ML-r²SCAN predicts that CaNb2Si2 in I4/mmm has a Ranganathan–Ostoja-Starzewski anisotropy index of 2.72.